# Predictions of a model fitted to DFT for materials that may not exist (not first-principles results)

## crystalline La₃TaN₄ on amorphous alumina
ML-DFT (r2SCAN) results
remark: a learned potential made the glass
rigid work of separation: 2.14 J m⁻²

## amorphous La52Al48 oxide
an ML model of a learned potential results
density: 4.86 g cm⁻³

## WS2 (space group P-62c), (11-22) surface, from the bulk band edges
ML-r2SCAN+rVV10 results
ionisation energy: 5.26 eV

## ScSi₂ (scandium disilicide) (space group I4₁/amd)
ML-DFT (r2SCAN) results
mean linear CTE at room temperature: 12.5 ppm/K

## Zr₉C₂N₄ (space group P3̄c1)
ML-DFT (r2SCAN) results
plasma energy ħω_p: 2.68 eV

## Sc₆Ga₁₀IrPd(105) surface (space group I4₁/amd)
ML-DFT (r2SCAN) results
work function φ: 4.00 eV

## gallium arsenide/gallium phosphide grown on GaAs(001)
ML-HSE06 with spin–orbit coupling results
remark: this method failed a lab check
ΔEc (second layer relative to the first layer): 0.02 eV

## Zn₂SnO₄ (dizinc stannate) (space group Imma), interstitial Li
ML-hybrid DFT (HSE06) results
remark: further charges may be stable
(+1/0) CTL above the VBM: 2.83 eV

## Fd-3m LiZn(100) on Fm-3m Cu(110), fit 4
ML-r2SCAN+rVV10 results
remark: this method failed a lab check
W_sep: 2.54 J m⁻²

## AgCdCrTe₃ (space group P2₁/m)
ML-r2SCAN+rVV10 results
me*: 1.40 m_e

## Rb₉AcLa₂B₆O₁₈ (space group P3̄m1)
ML-DFT (r2SCAN) results
estimated energy gap: 3.77 eV

## Cs₅Au₂(101̄4) surface (space group R3̄m)
ML-DFT (r2SCAN) results
γ_surf: 0.09 J m⁻²